Machine-learning estimates

- NaCuTe (Pnma), missing Cu atom, under the most favorable growth conditions for the defect: ML-r2SCAN+rVV10 with HSE06 band edges (remark: further charges may be stable) formation energy with Fermi level at valence band top (charge +1) 1.03 eV
- K3GaTe3 (P21/c), interstitial Te, in the growth that favours it most: ML-r2SCAN+rVV10 with HSE06 band edges (remark: further charges may be stable) formation energy with Fermi level at valence band top (charge +1) 0.60 eV
- CdZnSe2 (P-1), interstitial Se, in the growth that favours it most: ML-r2SCAN+rVV10 with HSE06 band edges (remark: further charges may be stable) formation energy with Fermi level at valence band top (charge +1) 1.13 eV
- Cs2Na4Mg2O5 (P42/mnm), Ba substitutional on Cs, under the most favorable growth conditions for the defect: ML-r2SCAN with HSE06 band edges (remark: further charges may be stable) formation energy with Fermi level at valence band top (charge +1) -2.08 eV
- NaLaY4S8 (Fddd), N on S's site, in the growth that favours it most: ML-r2SCAN with HSE06 band edges (remark: further charges may be stable) formation energy with Fermi level at valence band top (charge +1) 2.13 eV
- Cu6Zn3Sn3Se4S8 (Cm), Ce on Sn's site, in the growth that favours it most: ML-r2SCAN with HSE06 band edges (remark: further charges may be stable) formation energy with Fermi level at valence band top (charge +1) 1.90 eV
- Mg2SiGeN4 (P2221), interstitial N, under the most favorable growth conditions for the defect: ML-r2SCAN with HSE06 band edges (remark: further charges may be stable) formation energy with Fermi level at valence band top (charge +1) 3.24 eV
- Na9Zn8Ag7Ge7S30 (Pc), Ga on Ge's site, in the growth that favours it most: ML-r2SCAN with HSE06 band edges (remark: further charges may be stable) formation energy with Fermi level at valence band top (charge +1) 1.04 eV